At the ML-r²SCAN level, V5Ru6Zn (space group Cmmm) shows a bulk resistivity at room temperature of 60 μΩ·cm.
According to ML-r²SCAN, VRu3Ir (space group P2_1/m, monoclinic) has a bulk modulus K of 315 GPa.
At the ML-r2SCAN and HSE06 level, triclinic Gd2Si2O7 shows a high-frequency dielectric constant ε_∞ of 3.26.
According to ML-r2SCAN+rVV10, cubic TiN(100) grown on monoclinic In2Ge2O7(110) (remark: this method failed a lab check) has a work of interfacial separation of 1.67 J/m^2.
According to an ML model of a dielectric-dependent hybrid + SOC, the interface of β-(Al0.75In0.25)2O3 with β-Al0.5In0.25Ga1.25O3 (substrate: β-Ga2O3(001)) (remark: this method failed a lab check) has a CBO (β-Al0.5In0.25Ga1.25O3 − β-Al1.5In0.5O3) of -0.59 eV.
At the ML-r2SCAN with hybrid band edges level, a-Al0.7Zr0.3O1.65 in contact with 4H-SiC (remark: a learned potential made the glass; this method failed a lab check) shows a CBO (Al0.7Zr0.3O1.65 − 4H-SiC) of 0.99 eV.
According to ML-r²SCAN, Ba2CdWO6 (space group C2/m, monoclinic) has a high-frequency dielectric constant ε_∞ of 4.50.
According to ML-r²SCAN, glassy Ta2O5–SiO2–Sc2O3 (32.4 mol% Ta2O5, 56.1 mol% SiO2, 11.5 mol% Sc2O3) (remark: a learned potential made the glass) has an energy of formation of -3.04 eV/atom.